Task: estimate the ML-r²SCAN result for NbAlP (space group P-6m2).
Answer: lightness (L*) 73.7

Task: estimate the ML-r²SCAN+rVV10 result for Ba3CeHf2O9 (space group P3c1).
Answer: cohesive energy (E_coh) 6.93 eV per atom

Task: estimate the ML-r²SCAN result for Ni4Ir (space group I4/m).
Answer: modulus of the electron spin polarization P(EF) 58.9 %

Task: estimate the ML-r²SCAN result for RuHf2AmBa6O14 (space group P2/c).
Answer: ferromagnetic stabilization energy relative to the lowest competing magnetic order -5 meV per magnetic atom

Task: estimate the ML-r²SCAN result for In2PtPdY (space group P4/nmm).
Answer: imaginary part of the relative permittivity at 633 nm 12.1

Q: What does ML-r²SCAN give for FPt2Ga2 (space group Fddd)?
A: The RMS Fermi velocity is 6.14 ×10⁵ m/s.

Task: estimate the ML-r²SCAN result for Rh2SnZnV2AlHf (space group P4mm).
Answer: spectral width of the indefinite-permittivity range 0.000 eV

Q: What does ML-r²SCAN give for Mn2CeAs2 (space group I4/mmm)?
A: The K is 64 GPa.

Q: What does ML-r²SCAN give for TaHfAs (space group I4/mmm)?
A: The average volume per atom is 18.2 Å3/atom.

Q: What does ML-r²SCAN+U and HSE06 give for K2NiF4-type MnK2F4?
A: The centre of the most intense infrared absorption band is 369 1/cm.

Task: estimate the ML-r²SCAN result for Zn3Au5La2 (space group Ibam).
Answer: average imaginary part of the interband relative permittivity (800–2500 nm) 51.4

Task: estimate the ML-r²SCAN result for LaMn3Co7Ge3Ir3 (space group R-3m).
Answer: RMS Fermi velocity 2.77 ×10⁵ m/s